Estimates, from a fitted model

# ML-estimated Debye temperature Θ_D [K]; ML-estimated polycrystalline Young's modulus [gigapascals]; ML-estimated thermal conductivity κ [W/(cm K)]; ML-estimated volume per atom [Å³]; ML-estimated formation enthalpy [eV/atom]
VSe2Au 196 76 0.0142 18.92 -0.54
ScCoSn 356 145 0.0450 18.09 -0.56
Gd0.3Ce0.7Ni3 294 137 0.0498 14.67 -0.38
SrY2Si2 341 103 0.0439 26.4 -0.71
Co7Ta3 387 279 0.120 12.58 -0.21
HCo4O 431 178 0.176 9.10 -0.35
YFeGa 319 121 0.0457 18.81 -0.45
Nd3Mg0.5SiTe0.07S6.93 302 82 0.0096 22.2 -1.92
Mg3Al2Ti3O12 704 232 0.0396 10.14 -3.29
Fe3Pt5 (No. 38) 292 226 0.445 14.14 -0.25
CdBi2Te4 157 44.8 0.0087 32.8 -0.26
In3GaCN 302 131 0.056 17.38 0.12
Cs0.6K0.4Cl 167 20.9 0.0106 35.8 -2.28
Pr4Mg2Pd4Pt 194 69 0.108 22.1 -0.84
LaFe4N12 (Im-3) 530 167 0.084 11.05 0.02
ZnRuFe2Sb2 294 133 0.051 17.33 -0.16